Estimated by a model fitted to DFT

film of Nb$_{4}$AlC$_{3}$(0001) (P6$_{3}$/mmc) on Si$_{3}$N$_{4}$(10$\bar{1}$0) (P31c); estimated r2SCAN+rVV10 (remark: this method failed a lab check: work of separation); ideal work of separation: 3.24 J/m^2
film of HfB$_{2}$(11$\bar{2}$0) (P6/mmm) on SrTiN$_{2}$(001) (P4/nmm); estimated r2SCAN+rVV10 (remark: this method failed a lab check: work of separation); ideal work of separation: 1.35 J/m^2
P6/mmm YGa2(10-11) on R-3m PdCoO2(01-12); estimated r2SCAN+rVV10; ideal work of separation: 2.28 J/m^2
film of Nb$_{3}$Au(110) (Pm$\bar{3}$n) on KNdS$_{2}$(10$\bar{1}$4) (R$\bar{3}$m); estimated r2SCAN+rVV10 (remark: this method failed a lab check: work of separation); ideal work of separation: 1.59 J/m^2
Au(001) on SnO(001) (litharge structure); estimated r2SCAN+rVV10 (remark: this method failed a lab check: a work of adhesion's change between two substrates); ideal work of separation: 1.28 J/m^2
film of TaS$_{2}$(0001) (P6$_{3}$/mmc) on CuAlO$_{2}$(11$\bar{2}$0) (P6$_{3}$/mmc); estimated r2SCAN+rVV10 (remark: this method failed a lab check: work of separation); ideal work of separation: 0.66 J/m^2
film of Pt$_{2}$Si(101) (I4/mmm) on ZrTe$_{3}$(10$\bar{1}$) (P2$_{1}$/m); estimated r2SCAN+rVV10; ideal work of separation: 1.26 J/m^2
Pm-3m YB6(110) on P63/mmc TaS2(0001); estimated r2SCAN+rVV10; ideal work of separation: 1.58 J/m^2